Surrogate-model predictions for known or invented materials (not simulated directly):

With ML-r²SCAN, we obtain for a (001) slab of Sr4LiSiS4 (Pban, orthorhombic) an ionization potential of 3.06 eV.

With ML-r²SCAN, we obtain for a (01-12) slab of AuBN2 (R-3m, rhombohedral) an ionization potential of 5.38 eV.

Calculations on a (001) slab of MgHg3S4 (I-42m, tetragonal) with ML-r²SCAN+rVV10 yield an ionization potential of 6.04 eV.

With ML-r²SCAN+U, we obtain for a (42-1) slab of monoclinic MoGd2O6 an ionization potential of 6.28 eV.

With ML-r²SCAN, we obtain for a (110) slab of LiSi6C4 (Cmc21, orthorhombic) an ionization potential of 4.27 eV.

With ML-r²SCAN, we obtain for a (100) slab of GaInBeTe4 (I-4, tetragonal) an ionization potential of 5.45 eV.

With ML-r²SCAN, we obtain for the (001) surface of Ni3(AsO4)2 (Cmce) an ionization potential of 6.34 eV.

With ML-r²SCAN+rVV10, we obtain for a (110) slab of ZnHgTe2 (Cmmm, orthorhombic) an ionization potential of 5.30 eV.